Predictions of a model fitted to DFT for known or invented materials (not calculations):

compound & symmetry & case & method & total energy change on exchanging the positions of two nearby atoms [eV] \\
\hline
O7 Ti2 W1 & P2_1/m & single Ti ↔ W site swap, charge: 0 & ML-r2SCAN & 0.6 \\
TiVPt4 & Pmmm & Ti and Pt on each other's sites, charge: 0 & ML-r2SCAN & 1.2 \\